# Predictions of a model fitted to DFT for materials that may not exist (not simulated directly)

melt-quenched amorphous (Al2O3)0.439(SiO2)0.403(SrO)0.158 by an ML model of a learned potential → density (d) 2.88 g/cm³
melt-quenched amorphous Sc0.6Te0.33La0.07O1.405N0.174 by an ML model of a learned potential → density (d) 4.50 g/cm³
amorphous As53Ta47 oxide by an ML model of a learned potential → density (d) 5.09 g/cm³
melt-quenched amorphous Si0.97Y0.03O1.648N0.225 by an ML model of a learned potential → density (d) 2.41 g/cm³
amorphous Sb19Al4Se71Te6 by an ML model of a learned potential → density (d) 4.82 g/cm³
melt-quenched amorphous (GeO2)0.601(MgO)0.306(La2O3)0.093 by an ML model of a learned potential → density (d) 4.14 g/cm³
melt-quenched amorphous (Al2O3)0.449(TiO2)0.304(SiO2)0.246 by an ML model of a learned potential → density (d) 3.04 g/cm³
amorphous Si68S24Sr8 oxide by an ML model of a learned potential → density (d) 2.53 g/cm³
melt-quenched amorphous (ZnO)0.419(Sc2O3)0.198(SiO2)0.383 by an ML model of a learned potential → density (d) 3.45 g/cm³
melt-quenched amorphous (SiO2)0.789(Al2O3)0.143(SrO)0.069 by an ML model of a learned potential → density (d) 2.44 g/cm³
melt-quenched amorphous Si6Sb8Te86 by an ML model of a learned potential → density (d) 5.66 g/cm³
melt-quenched amorphous Si45Sb8Se17S30 by an ML model of a learned potential → density (d) 2.79 g/cm³
amorphous Mg65Si31Ti4 oxide by an ML model of a learned potential → density (d) 2.82 g/cm³
melt-quenched amorphous (SiO2)0.78(Ta2O5)0.116(La2O3)0.104 by an ML model of a learned potential → density (d) 3.91 g/cm³
melt-quenched amorphous As9Sb16Te75 by an ML model of a learned potential → density (d) 5.94 g/cm³
amorphous Si47Y47Al6 oxynitride with 23% N by an ML model of a learned potential → density (d) 4.00 g/cm³
melt-quenched amorphous (SiO2)0.936(Y2O3)0.064 by an ML model of a learned potential → density (d) 2.49 g/cm³
melt-quenched amorphous (SiO2)0.863(Sc2O3)0.093(TiO2)0.044 by an ML model of a learned potential → density (d) 2.36 g/cm³
melt-quenched amorphous Ge28As10Te16S46 by an ML model of a learned potential → density (d) 3.53 g/cm³
melt-quenched amorphous (Al2O3)0.37(SiO2)0.63 by an ML model of a learned potential → density (d) 2.52 g/cm³
melt-quenched amorphous Ge0.72Al0.22La0.06O1.009N0.567 by an ML model of a learned potential → density (d) 4.02 g/cm³
melt-quenched amorphous (Al2O3)0.425(Y2O3)0.345(SiO2)0.124(TiO2)0.106 by an ML model of a learned potential → density (d) 3.91 g/cm³
melt-quenched amorphous Si0.85La0.15O1.598N0.218 by an ML model of a learned potential → density (d) 2.99 g/cm³
melt-quenched amorphous Ga13Sb17Te21Se49 by an ML model of a learned potential → density (d) 5.18 g/cm³
melt-quenched amorphous (SiO2)0.765(Al2O3)0.198(La2O3)0.037 by an ML model of a learned potential → density (d) 2.61 g/cm³
melt-quenched amorphous (Y2O3)0.402(Al2O3)0.384(SiO2)0.214 by an ML model of a learned potential → density (d) 3.99 g/cm³
amorphous Ge23Sb13Te64 by an ML model of a learned potential → density (d) 5.62 g/cm³
amorphous Si51Al37Mg12 oxide by an ML model of a learned potential → density (d) 2.48 g/cm³
melt-quenched amorphous (MgO)0.568(Al2O3)0.183(GeO2)0.249 by an ML model of a learned potential → density (d) 3.17 g/cm³
melt-quenched amorphous Si0.81Ta0.12Mg0.07O1.652N0.225 by an ML model of a learned potential → density (d) 3.03 g/cm³
amorphous As79Y21 oxynitride with 27% N by an ML model of a learned potential → density (d) 4.39 g/cm³
melt-quenched amorphous Si20As25Sb13Te15S27 by an ML model of a learned potential → density (d) 3.66 g/cm³